Estimates for ideal, clean interfaces

A15 Cr3Si (111) covered by bct In (001) | ML-estimated r2SCAN+rVV10 | work of separation 2.76 J/m²
palmierite-type Ba3V2O8 (01-12) covered by orthorhombic Ag2SO4 (011) | ML-estimated r2SCAN+rVV10 | work of separation 1.08 J/m²
rhombohedral RbDyO2 (10-11) covered by cubic AlAs (110) | ML-estimated r2SCAN+rVV10 | work of separation 1.11 J/m²
rhombohedral BaSnF6 (11-20) covered by β-DyH2 (111) | ML-estimated r2SCAN+rVV10 (remark: this method failed a lab check: work of separation) | work of separation 1.86 J/m²
Rh(111) on PbF2(111) (fluorite structure) | ML-estimated r2SCAN+rVV10 (remark: this method failed a lab check: a work of adhesion's change between two substrates) | work of separation 0.92 J/m²
I4/mmm KAgO(110) on P-6m2 InSe(0001) | ML-estimated r2SCAN+rVV10 | work of separation 0.3 J/m²
CsCl-type VTc (110) covered by tetragonal Ni2B (110) | ML-estimated r2SCAN+rVV10 | work of separation 4.79 J/m²
cubic SrMg (100) covered by tetragonal NbRu (110) | ML-estimated r2SCAN+rVV10 | work of separation 2.59 J/m²
Be (0001)/B-terminated MgB2 (10−14) stack | ML-estimated r2SCAN+rVV10 (remark: this method has passed no lab check, and failed one on pairs that react) | work of separation 2.21 J/m²
trigonal HfS2 (0001) covered by hexagonal Sm (0001) | ML-estimated r2SCAN+rVV10 (remark: this method failed a lab check: work of separation) | work of separation 2.63 J/m²
hexagonal Sm (0001) covered by tetragonal CoSn2 (100) | ML-estimated r2SCAN+rVV10 | work of separation 2.46 J/m²
orthorhombic P (010) covered by rhombohedral TlErS2 (0001) | ML-estimated r2SCAN+rVV10 | work of separation 0.21 J/m²
SnSe (100) [Pnma] covered by cubic AlAs (110) | ML-estimated r2SCAN+rVV10 | work of separation 0.31 J/m²
rhombohedral LaAlO3 (11-20) covered by body-centered cubic K (110) | ML-estimated r2SCAN+rVV10 (remark: this method failed a lab check: work of separation) | work of separation 0.58 J/m²
cubic ScSb (100) covered by pyrite CuS2 (100) | ML-estimated r2SCAN+rVV10 | work of separation 1.1 J/m²
B3 BeTe (111)A covered by hexagonal Zn (0001) | ML-estimated r2SCAN+rVV10 (remark: this method failed a lab check: work of separation) | work of separation 0.48 J/m²
normal spinel MgIn2S4 (100) covered by orthorhombic CdP2 (100) | ML-estimated r2SCAN+rVV10 | work of separation 0.75 J/m²
cubic NaCl (110) covered by rhombohedral AlF3 (10-14) | ML-estimated r2SCAN+rVV10 | work of separation 0.74 J/m²
tetragonal Sr3SiO5 (101) covered by hexagonal InN (0001)A | ML-estimated r2SCAN+rVV10 | work of separation 1.86 J/m²
hexagonal CdSe (11-20) covered by cubic ScS (100) | ML-estimated r2SCAN+rVV10 (remark: this method failed a lab check: work of separation) | work of separation 0.58 J/m²
rhombohedral MnTiO3 (10-14) covered by tetragonal CuGaS2 (110) | ML-estimated r2SCAN+rVV10 | work of separation 0.92 J/m²
tetragonal K2PtCl4 (001) covered by rhombohedral AlF3 (01-12) | ML-estimated r2SCAN+rVV10 | work of separation 0.21 J/m²
rhombohedral La4Ti3O12 (0001) covered by hexagonal AgCoO2 (0001) | ML-estimated r2SCAN+rVV10 | work of separation 1.3 J/m²
orthorhombic Y3Ge4 (001) covered by trigonal Ta2C (0001) | ML-estimated r2SCAN+rVV10 | work of separation 3.63 J/m²